{"formula": "NaC2H", "sg": "Pbcm", "case": "(010) surface", "xc": "ML-r2SCAN", "work function Φ [eV]": 2.42}
{"formula": "HfO2(101) [P4_2/nmc]/Li2AgSb(110) [F-43m] stack", "xc": "ML-r²SCAN+rVV10 with HSE06 band edges", "valence band offset ΔE_v (positive if lower in Li2AgSb) [eV]": -4.90}
{"formula": "iridium containing dissolved iron at 450 kelvin", "xc": "ML-r2SCAN", "intergranular segregation free energy [eV]": -0.17}
{"formula": "RbLaMo2O8", "sg": "P4/nnc", "xc": "ML-r2SCAN", "clamped-ion permittivity ε_∞ computed with the r2SCAN functional": 3.38}
{"formula": "ZnO", "sg": "P6_3mc", "case": "Al atom occupying a Zn lattice site", "xc": "ML-HSE06", "remark": "further charges may be stable", "(0/+1) defect level above the top of the valence band [eV]": 2.47}
{"formula": "Zr4Ge2Cu", "sg": "R-3m", "xc": "ML-r2SCAN", "plasma frequency [eV]": 3.00}
{"formula": "MgIn on 3C-SiC(001)", "xc": "ML-r2SCAN", "interfacial energy [J m-2]": 1.71}
{"formula": "amorphous Sn-Mg-In-W-O (cation ratio Sn:Mg:In:W = 45:27:14:14)", "xc": "ML-r²SCAN+rVV10", "remark": "a learned potential made the glass", "E [GPa]": 110}
{"formula": "Ag2MgO2", "sg": "P-1", "case": "interchange of one O atom and one Mg atom, charge: 0", "xc": "ML-r2SCAN", "energy required to interchange two atoms on nearby lattice sites [eV]": 6.34}
{"formula": "Nb3MoRu", "sg": "I4mm", "xc": "ML-HSE06", "predicted VBM–CBM gap [eV]": 0.00}
{"formula": "CuPd(110) on RuO2(110) (rutile structure)", "xc": "ML-r²SCAN+rVV10", "remark": "this method failed a lab check", "work of separation (WoS) [J m-2]": 1.89}
{"formula": "Bi contact on c-BN(110)", "xc": "ML-r2SCAN", "interfacial energy [J m-2]": 3.42}
{"formula": "Pb3(B3O7)(NO3)", "sg": "Pnma", "xc": "ML-r2SCAN", "static dielectric constant κ": 14.4}
{"formula": "P2S5", "sg": "I4/mcm", "case": "(112) surface", "xc": "an ML model of the study of adsorption in HSE06+D4 (starting from r²SCAN's structures)", "E_ads(H) from HSE06+D4 [eV]": 0.77}
{"formula": "Ba2VO5", "sg": "Pnma", "xc": "ML-r²SCAN and HSE06", "static dielectric constant κ": 14.2}
{"formula": "Tl3Co on amorphous ZrO2", "xc": "ML-r2SCAN", "remark": "a learned potential made the glass", "work of separation with slabs frozen at the interface geometry [J m-2]": 0.33}
{"formula": "Cu2InBS4", "sg": "I-4", "case": "S on In's site", "xc": "ML-HSE06", "remark": "further charges may be stable", "(−1/0) defect level above the top of the valence band [eV]": 0.75}
{"formula": "ordered Cd0.2Zn0.8Se", "sg": "I-4m2", "case": "N atom occupying a Se lattice site", "xc": "ML-HSE06", "remark": "further charges may be stable", "(−1/0) defect level above the top of the valence band [eV]": 0.08}
{"formula": "Cs2VIBr5", "sg": "I4mm", "xc": "ML-r²SCAN+U+rVV10", "predicted VBM–CBM gap [eV]": 0.47}
{"formula": "amorphous Si19.2Hf11.7Y6.8O43.7N18.7", "xc": "ML-r²SCAN+rVV10", "remark": "a learned potential made the glass", "ΔE_f [eV/atom]": -2.73}
{"formula": "Li3AlHfO5", "sg": "Cm", "case": "antisite O on the Hf sublattice, in the growth that favours it most", "xc": "ML-r²SCAN with HSE06 band edges", "remark": "further charges may be stable", "formation energy for E_F in the middle of the band gap [eV]": 3.24}
{"formula": "Au3Ge2Sb", "sg": "P6/mmm", "case": "(11-21) surface", "xc": "ML-r²SCAN+rVV10", "surface energy γ [J m-2]": 0.65}
{"formula": "Zn3BN3", "sg": "P213", "case": "(100) surface", "xc": "ML-r2SCAN", "surface energy γ [J m-2]": 0.97}
{"formula": "amorphous Nb-Si-O (cation ratio Nb:Si = 54:46)", "xc": "ML-r²SCAN with HSE06's shift", "remark": "a learned potential made the glass; this method failed a lab check", "predicted E_Tauc [eV]": 4.50}